Estimates, from a fitted model

# ML-estimated E_g [eV]; ML-estimated melting point T_m [K]; ML-estimated H_V [GPa]; ML-estimated ion-clamped dielectric constant
SrHgSe2 = 1.62 1176 1.1 7.2
Mo2SeBr2 = 1.56 973 1.7 6.7
AgBiO2 = 2.15 1201 2.3 5.8
Cu1.85Zn0.6072Ca0.0528Cd0.44SnO4.1 = 1.95 1413 5.1 4.80
ZnCo2Se4 (I-42m) = 0.52 1257 3.8 13.8
GaAs0.85N0.15 = 1.07 1375 6.9 10.7
Zn1.6Cd1.4P2 = 1.00 1171 2.7 12.7
RbLaS3 = 2.72 1234 1.7 4.68
Mg0.8Be0.2Tm2Se4 = 2.43 1715 3.1 5.7
Pb0.12Ba2.88Si2S6 = 3.39 1502 2.4 4.77
Rb4Cs9(InS3)4 = 3.28 1031 1.0 3.70
CeLu3O1.5S4.5 = 1.83 2022 5.1 5.6
Sc2C2Sr = 1.15 1891 6.2 9.2
In0.23Ga0.77Bi0.0318As0.9682 = 0.89 1243 5.5 11.9
CsCaTmTeO5 = 3.88 1543 4.4 3.56
Li0.12AlAg0.88Se2 = 2.64 1204 2.0 5.5
Ce4Si4O3.36N6.82I0.7954Br0.0246 = 2.81 2093 11 4.44
Na0.5K0.5MnO2 = 2.08 1521 5.6 4.09
NdY0.9Tm0.1O3 = 5.33 2381 8.0 4.03
Ba2HgSe3 = 1.97 1365 1.3 6.4
CsCuHfTe3 = 0.54 1303 1.6 9.5
GaP0.5Sb0.5 = 1.46 1145 6.7 11.5
Ca0.9Ba0.1In2Se4 = 2.15 1200 1.8 6.5
TaCu2.95Li0.05Se4 (P-43m) = 2.38 1301 2.5 6.1